Estimates for ideal, clean interfaces

Q: What does estimated r2SCAN+rVV10 give for Pnma Cr3C(001) on P63/mmc Sr(10-11)?
A: The work of separation is 2.41 J/m².